Machine-learning estimates for materials that may not exist (not calculations)

Formula  Functional  ρ [g cm⁻³]
Si0.36Ta0.34La0.3O2.02 glass  an ML model of a learned potential  5.47
SiTaScOxNy glass (Si:Ta:Sc = 81:15:4, O:N = 67:33)  an ML model of a learned potential  3.50
GaScTiOxNy glass (Ga:Sc:Ti = 60:34:6, O:N = 75:25)  an ML model of a learned potential  4.26
YSiAlOxNy glass (Y:Si:Al = 51:42:7, O:N = 86:14)  an ML model of a learned potential  4.06
amorphous Ga17Ge7Sb5Te71  an ML model of a learned potential  5.45
As40S26Se27Si7 glass  an ML model of a learned potential  3.47
Al0.59La0.34Si0.07O1.535 glass  an ML model of a learned potential  4.24
Si0.58Ta0.35Al0.07O2.14 glass  an ML model of a learned potential  3.87
amorphous Ge33Sb11Se24Te32  an ML model of a learned potential  5.20
amorphous Si92La8 oxynitride with 7% N  an ML model of a learned potential  2.60
a-Si31.8Ta1.3O66.9  an ML model of a learned potential  2.39
amorphous Si21Ge5Te70S4  an ML model of a learned potential  4.56
GeSrOxNy glass (Ge:Sr = 88:12, O:N = 65:35)  an ML model of a learned potential  4.00
Ga3S20Sb7Te70 glass  an ML model of a learned potential  5.33
S17Si4Te79 glass  an ML model of a learned potential  5.24
amorphous Si80Ta20 oxynitride with 23% N  an ML model of a learned potential  3.54
Ga7Sb25Se68 glass  an ML model of a learned potential  5.04
amorphous Sb86Eu14 oxide  an ML model of a learned potential  4.45
amorphous Si62Sr38 oxynitride with 35% N  an ML model of a learned potential  3.47
Te0.71Al0.29O1.855 glass  an ML model of a learned potential  4.25
amorphous Si14Ga4Ge5Se77  an ML model of a learned potential  3.67
As15Sb28Se43Te14 glass  an ML model of a learned potential  5.13
As11Ge50Se16Te23 glass  an ML model of a learned potential  5.02
Ga10Ge15S75 glass  an ML model of a learned potential  2.47
AlSiOxNy glass (Al:Si = 54:46, O:N = 66:34)  an ML model of a learned potential  2.82
Ge4Sb8Se88 glass  an ML model of a learned potential  4.31
As19S13Se13Te55 glass  an ML model of a learned potential  5.03
As12S12Si16Te60 glass  an ML model of a learned potential  4.54
As31Se16Si42Te11 glass  an ML model of a learned potential  3.83
Ga38S30Sb25Si7 glass  an ML model of a learned potential  4.41
Si0.54Al0.3Sc0.16O1.77 glass  an ML model of a learned potential  2.56
As22Ge38Si11Te29 glass  an ML model of a learned potential  4.90